Calculated results with some random noise added

Q: What does approximate HSE06 give for a nearest-neighbor pair of yttrium in place of one hafnium atom and a Si_Hf substitution in polar orthorhombic HfO2 [Pca21]?
A: The energy of the -1/-3 transition above the valence band top is 5.33 eV.

Q: What does approximate HSE06 give for substitutional S on the O site in the first coordination shell of the Mg_Si substitutional defect in alpha-quartz SiO2?
A: The complex binding energy with E_F at mid-gap is 1.23 eV.

Q: What does approximate HSE06 give for the nearest-neighbour pair of an interstitial Ga atom and the S_O substitutional defect in β-Ga2O3 (remark: S_O–Ga_i(+7) may not be converged; S_O–Ga_i(+5) may not be converged)?
A: The energy of the +7/+5 transition below the conduction band bottom is 3.69 eV.

Q: What does approximate HSE06 give for a single Si atom replacing C directly beside the P_C substitutional defect in 4H-SiC?
A: The binding energy of the pair in charge state +1 is -0.06 eV.

Q: What does approximate r2SCAN give for the interstitial B atom carrying total charge +3 in InGaZnO4 [P2/m] (ordered crystalline)?
A: The rate-limiting migration barrier (along [0 1 0]) is 1.52 eV.

Task: estimate the approximate HSE06 result for magnesium at a boron site paired with a H_i interstitial in h-BN.
Answer: thermodynamic 0/-2 level above the valence band 5.05 eV

Q: What does approximate r2SCAN give for niobium hopping via vacancies in ZrO2 [P21/c] (monoclinic, on Zr's site, paired with a vacancy of Zr, charge -3)?
A: The long-range migration barrier (along [0 0 1]) is 3.25 eV.

Q: What does approximate HSE06 give for Zn substituting for Al adjacent to substitutional Zn on the Al site in wurtzite AlN?
A: The fixed-charge binding energy (q = 0) is -0.02 eV.